Values estimated by a neural network for materials that may not exist.

Ta0.6Te0.4O2.3 glass
functional: ML-r²SCAN
remark: a learned potential made the glass
zero-frequency dielectric constant: 20.6

amorphous Si64Al26Na10 oxide
functional: ML-r²SCAN
remark: a learned potential made the glass
zero-frequency dielectric constant: 4.98

lead yttrium hafnium oxynitride glass (Pb0.53Y0.25Hf0.22O0.39N0.637)
functional: ML-r²SCAN
remark: a learned potential made the glass
zero-frequency dielectric constant: 23.6

Mg0.34Hf0.26Nb0.21Al0.19O1.67 glass
functional: ML-r²SCAN
remark: a learned potential made the glass
zero-frequency dielectric constant: 15.7

amorphous Hf56Zr44 oxynitride with 22% N
functional: ML-r²SCAN
remark: a learned potential made the glass
zero-frequency dielectric constant: 24.3

InZnSnOx glass (In:Zn:Sn = 35:33:32)
functional: ML-r²SCAN
remark: a learned potential made the glass
zero-frequency dielectric constant: 15.3

a-Al0.92Zr0.08OxNy (N/(N+O) = 0.12)
functional: ML-r²SCAN
remark: a learned potential made the glass
zero-frequency dielectric constant: 9.9

Ti0.65Si0.25La0.1O1.95 glass
functional: ML-r²SCAN
remark: a learned potential made the glass
zero-frequency dielectric constant: 18.9